Within ML-DFT (r2SCAN), Ti₄Sn₁₄IrAsO₄₀ in P-1 is found to have a rigidity modulus of 100 GPa.
SrNi₄Sb₂ in R-3m was studied in ML-DFT (r2SCAN), where its rigidity modulus equals 27.7 GPa.
Within ML-DFT (r2SCAN), SrLa₃GaAu₆ in P-43m is found to have a rigidity modulus of 16.8 GPa.
Within ML-DFT (r2SCAN), Mg2Ag3Sn2 in Cm is found to have a rigidity modulus of 18.9 GPa.
ZrGaP in P2₁/m was studied in ML-r²SCAN+rVV10, where its rigidity modulus equals 68 GPa.
Pr₄Hf₂Cd₄TeS₁₃ in P6₃mc was studied in ML-DFT (r2SCAN), where its rigidity modulus equals 22.4 GPa.
Ta₃NbSb₂C₂ in P3m1 was studied in ML-DFT (r2SCAN), where its rigidity modulus equals 85 GPa.
Ti₂NbC in P6₃/mmc was studied in ML-r²SCAN+rVV10, where its rigidity modulus equals 59 GPa.
Within ML-DFT (r2SCAN), SrZrAg2 in P4/mmm is found to have a rigidity modulus of 23.8 GPa.
Within ML-DFT (r2SCAN), CsRu₂S₂ in I4/mmm is found to have a rigidity modulus of 37.1 GPa.
Er₂BiO₂ in I4/mmm was studied in ML-DFT (PBEsol), where its rigidity modulus equals 38.5 GPa.
SrSb3 in Pm-3m was studied in ML-DFT (r2SCAN), where its rigidity modulus equals 17.7 GPa.